According to ML-r2SCAN+rVV10, amorphous Al31Si18Te51 (remark: a learned potential made the glass) has a Young's modulus of 33 GPa.
According to ML-r2SCAN+rVV10, Si10H8Cu3Br3N2S [C2] has an electron effective mass of 1.3 electron masses.
At the ML-r²SCAN level, YbPtSb [F-43m, cubic] shows a bulk modulus of 101 GPa.
According to ML-r²SCAN, Ba5In6 [P-6m2, hexagonal] has an estimated band gap of 0.0 eV.
According to ML-HSE, As on Si's site in Ba4MgSi2N6 [Fddd] (remark: further charges may be stable) has a transition level above valence band (+1/0) of 2.3 eV.
At the ML-r²SCAN level, CsRb(NH2)2 [Pm] shows an electronic permittivity of 2.7.
At the ML-r²SCAN level, a dilute Mo solute in Ir [Fm-3m] shows a heat of solution from its element of -1.2 eV.
According to ML-r²SCAN, Mg3Ta8Os3Ir5Al3Sn5 [R3m, rhombohedral] has a static dielectric constant of 33.
At the ML-r2SCAN+rVV10 level, Ge3Se2Cl6 [P-1, triclinic] shows a bulk modulus of 9 GPa.
At the ML-r2SCAN+rVV10 level, Zr3SnN4Cl3F [P21/c] (at 300 K) shows an isotopically pure lattice thermal conductivity of 5 W/(m K).
At the ML-r2SCAN+rVV10 with HSE06 band edges level, the HfO2 (010) (Pbca)/cubic Rb2TeCl6 (111) heterointerface, fit 3 shows a valence offset (film less substrate) of -0.3 eV.
At the ML-r2SCAN+rVV10 level, Ta-terminated TaN (0001) (ε-TaN structure) covered by Pd (111) (remark: this method failed a lab check) shows a work of separation of 5.8 J/m².